Estimated by a model fitted to DFT

β-WP2(111) with a tetragonal Nb5Te4(110) overlayer / ML-predicted r2SCAN+rVV10 / work of separation: 1.17 J/m²
film of Sc(0001) on Sr-terminated SrVO3(001) / ML-predicted r2SCAN+rVV10 (remark: this method has passed no lab check, and failed one on pairs that react) / work of separation: 1.98 J/m²